Estimated by a model fitted to DFT

| Crystal | Symmetry | System | Theory | Migration barrier [eV] |
|---|---|---|---|---|
| rutile germania | - | platinum diffusing interstitially, q=0 | ML-DFT (r2SCAN) | 0.73 |
| 3C-silicon carbide | - | copper diffusing interstitially, q=+2 | ML-estimated hybrid DFT (HSE06) | 2.05 |
| ZnS | F-43m | F migration by the vacancy mechanism, zinc-blende, on S's site, paired with a vacancy of S, charge +1 | estimated DFT (r2SCAN) | 2.49 |
| monoclinic zirconium dioxide | - | chromium diffusing interstitially, q=+1 | ML-hybrid DFT (HSE06) | 2.73 |
| AlAs | F-43m | Sr migration by the interstitial mechanism, zinc-blende, charge +2 | estimated hybrid DFT (HSE06) | 1.53 |
| C | Fd-3m | Mo migration by the vacancy mechanism, diamond-cubic, on C's site, paired with a vacancy of C, charge -2 | ML-DFT (r2SCAN) | 7.66 |
| ZnSe | F-43m | Nb migration by the interstitial mechanism, zinc-blende, charge +5 | estimated DFT (r2SCAN) | 1.82 |
| TiO2 | P42/mnm | Br migration by the vacancy mechanism, rutile, on O's site, paired with a vacancy of O, charge +1 | ML-hybrid DFT (HSE06) | 2.73 |
| wurtzite zinc(II) oxide | - | boron diffusing interstitially, q=+1 | ML-predicted DFT (r2SCAN) | 1.09 |